Estimated by a model fitted to DFT

Task: estimate the surrogate HSE06 result for a vacancy of Al next to interstitial Cu in α-Al2O3 (R-3c).
Answer: pair binding energy for (V_Al-Cuᵢ)²⁺ formed from V_Al⁰ + Cuᵢ²⁺ (positive means attraction) 2.79 eV

Task: estimate the surrogate HSE06 result for C on As's site next to Sb on Ga's site in zinc-blende GaAs (F-43m).
Answer: pair binding energy for neutral pair from neutral constituents (positive means attraction) 2.1 eV

Q: What does ML-HSE06 give for C on Zn's site next to N on Te's site in ZnTe (F-43m)?
A: The pair binding energy for neutral pair from neutral constituents (positive means attraction) is 1.44 eV.

Task: estimate the ML-predicted HSE06 result for W on the Ga site complexed with Y on the In site in indium gallium zinc oxide (InGaZnO₄) (P2/m) (an ordered alloy).
Answer: pair binding energy for (W_Ga-Y_In)³⁺ formed from W_Ga³⁺ + Y_In⁰ (positive means attraction) 0.09 eV

Q: What does surrogate HSE06 give for Al on the Ce site complexed with Sc on the Ce site in ceria (cerium(IV) oxide) (Fm3̄m)?
A: The pair binding energy for EF at midgap (positive means attraction) is 0.21 eV.

Q: What does ML-predicted HSE06 give for Se on O's site next to a vacancy of O in monoclinic HfO2 (P21/c)?
A: The pair binding energy for (Se_O-V_O)⁶⁺ formed from Se_O⁴⁺ + V_O²⁺ (positive means attraction) is -0.87 eV.

Task: estimate the ML-HSE06 result for a Mg substitutional complexed with a P substitutional in diamond cubic elemental silicon.
Answer: pair binding energy for (Mg_Si-P_Si)⁻ formed from Mg_Si²⁻ + P_Si⁺ (positive means attraction) 1.49 eV

Q: What does ML-predicted HSE06 give for Ta on the Ga site complexed with Y on the Ga site in wurtzite gallium mononitride (P6₃mc)?
A: The pair binding energy for (Ta_Ga-Y_Ga)²⁺ formed from Ta_Ga²⁺ + Y_Ga⁰ (positive means attraction) is 0.19 eV.

Q: What does estimated HSE06 give for a P substitutional complexed with an interstitial Li atom in diamond-cubic germanium?
A: The pair binding energy for (P_Ge-Liᵢ)²⁺ formed from P_Ge⁺ + Liᵢ⁺ (positive means attraction) is -0.38 eV.

Task: estimate the estimated HSE06 result for Lu on the Zr site complexed with Nb on the Zr site in monoclinic zirconium oxide (P2₁/c).
Answer: pair binding energy for (Lu_Zr-Nb_Zr)²⁻ formed from Lu_Zr⁻ + Nb_Zr⁻ (positive means attraction) -0.15 eV

Task: estimate the surrogate HSE06 result for a Ge substitutional complexed with an interstitial Mn atom in cubic diamond (carbon).
Answer: pair binding energy for (Ge_C-Mnᵢ)⁻ formed from Ge_C⁰ + Mnᵢ⁻ (positive means attraction) 0.74 eV

Q: What does ML-predicted HSE06 give for a vacancy on the O sublattice complexed with an interstitial Cu atom in quartz (silicon(IV) oxide) (P3₂21)?
A: The pair binding energy for (V_O-Cuᵢ)³⁺ formed from V_O²⁺ + Cuᵢ⁺ (positive means attraction) is -1.45 eV.

Q: What does ML-predicted HSE06 give for Cl on the As site complexed with Mo on the B site in c-boron monoarsenide?
A: The pair binding energy for (Cl_As-Mo_B)⁻ formed from Cl_As⁰ + Mo_B⁰ + e⁻ (positive means attraction) is 1.54 eV.

Q: What does ML-predicted HSE06 give for Ba on the Zr site complexed with Cl on the O site in zircon (ZrSiO₄)?
A: The pair binding energy for (Ba_Zr-Cl_O)²⁺ formed from Ba_Zr⁺ + Cl_O⁺ (positive means attraction) is 0.55 eV.

Task: estimate the surrogate HSE06 result for Ga on the S site complexed with Mo on the W site in tungstenite (tungsten(IV) sulfide) (P6₃/mmc).
Answer: pair binding energy for (Ga_S-Mo_W)⁺ formed from Ga_S⁺ + Mo_W⁰ (positive means attraction) 0.13 eV

Q: What does estimated HSE06 give for Be on the La site complexed with N on the O site in hexagonal lanthanum(III) oxide?
A: The pair binding energy for EF at the CBM (positive means attraction) is -0.14 eV.